Estimated by a model fitted to DFT

estimated HSE gives Si(S)–Fe(Zn) in zinc blende ZnS (F-43m, cubic) a binding energy E_b for neutral defects (isolated defects minus complex) of 0.73 eV.